Properties predicted by machine learning (not calculations)

Calculations on GaB<sub>3</sub>Se<sub>6</sub> in Cc with ML-DFT-HSE06 yield a predicted band gap of 2.4 eV.
With ML-DFT-HSE06, we obtain for BaAs<sub>2</sub>SiO<sub>8</sub> in C2/m a predicted band gap of 5.6 eV.
Calculations on MgAl2SiO6 in Fmmm with ML-DFT-HSE06 yield a predicted band gap of 6.3 eV.
Calculations on Cs2Ca4O5 in P-3m1 with ML-DFT-HSE06 yield a predicted band gap of 3.8 eV.
Calculations on LiBe11Zn4Se15F in Cm with ML-HSEsol yield a predicted band gap of 3.6 eV.
With ML-DD-r2SCANH with spin-orbit coupling, we obtain for LiMn2CuAs2 in P-4m2 a predicted band gap of 0.8 eV.
Calculations on ThZn<sub>2</sub>Rb<sub>2</sub>SeO<sub>4</sub> in C2/c with ML-DFT-HSE06 yield a predicted band gap of 3.0 eV.
Calculations on Cd<sub>12</sub>Te<sub>2</sub>Se<sub>7</sub>S<sub>3</sub> in C2/c with ML-DFT-HSE06 yield a predicted band gap of 1.3 eV.
Calculations on HgBi<sub>4</sub>S<sub>7</sub> in P-3m1 with ML-DFT-HSE06 yield a predicted band gap of 1.2 eV.
Calculations on AgNbBe<sub>4</sub>CaLi<sub>2</sub>O<sub>9</sub> in P2<sub>1</sub>/c with ML-DFT-HSE06 yield a predicted band gap of 4.1 eV.
With ML-DFT-HSE06, we obtain for MoRaO<sub>3</sub> in P4/mmm a predicted band gap of 0.1 eV.
Calculations on Si16GeC in P21 with ML-GW (G₀W₀@r2SCAN) yield a predicted band gap of 1.0 eV.
With ML-DFT-HSE06, we obtain for MoScSr<sub>5</sub>Na<sub>3</sub>O<sub>16</sub> in Pnma a predicted band gap of 3.1 eV.
With ML-GW (G₀W₀@r2SCAN), we obtain for Zn<sub>3</sub>Al<sub>2</sub>Se<sub>4</sub>S<sub>2</sub> in I4/mmm a predicted band gap of 2.7 eV.
With ML-DFT-HSE06, we obtain for CeLi<sub>2</sub>SbO in P4/mmm a predicted band gap of 0.0 eV.
Calculations on Hf<sub>3</sub>Ra<sub>4</sub>O<sub>10</sub> in I4/mmm with an ML model of an optimally tuned hybrid with spin-orbit coupling yield a predicted band gap of 5.8 eV.
With ML-DFT-HSE06, we obtain for Mg4Mn6Al12Cu3 in P3m1 a predicted band gap of 0.0 eV.
Calculations on FePu<sub>2</sub>K<sub>7</sub>F<sub>20</sub> in P-1 with ML-DFT-HSE06 yield a predicted band gap of 2.8 eV.
Calculations on Zr2Cr8InGa2S17 in F-43m with ML-DFT-HSE06 yield a predicted band gap of 0.0 eV.
With ML-DFT-HSE06, we obtain for Ca<sub>2</sub>Li<sub>3</sub>Cl<sub>7</sub> in I4/mmm a predicted band gap of 6.7 eV.
With ML-DFT-HSE06, we obtain for TaScSrBaO<sub>6</sub> in I-4 a predicted band gap of 4.9 eV.
With ML-DFT-HSE06, we obtain for In<sub>3</sub>AsS<sub>3</sub> in P2<sub>1</sub>/m a predicted band gap of 0.8 eV.
Calculations on CdZn<sub>4</sub>AlPSe<sub>9</sub> in C2 with ML-DFT-HSE06 yield a predicted band gap of 2.1 eV.
With ML-DFT-HSE06, we obtain for Cd<sub>2</sub>OSe in Pnma a predicted band gap of 0.7 eV.